formula	symmetry	system	theory	ionization energy [eV]
(0001) InAlVF₆ surface	P312, no. 149	from the bulk band edges	ML-HSE06	4.80
(112̄) Sr₅Si₂N₆ surface	C2/m, no. 12	from the bulk band edges	ML-HSE06	2.50
Rb2Hf3O10	C2/m	(100) surface, from the bulk band edges	ML-HSE06	4.62
MgCu(OH)4·H2O	P2/c	(110) surface, from the bulk band edges	ML-HSE06	6.42
(201̄) Mg₂I₃Br surface	C2/m, no. 12	from the bulk band edges	ML-r²SCAN+rVV10	6.75
C16H14N2O3S	P-1	(001) surface, from the bulk band edges	ML-r2SCAN	5.39
(111) CuCo₄GaS₈ surface	F4̄3m, no. 216	from the bulk band edges	ML-HSE06	5.86
(112̄0) CdPdAs₄O₁₂ surface	P3̄1m, no. 162	from the bulk band edges	ML-HSE06	8.65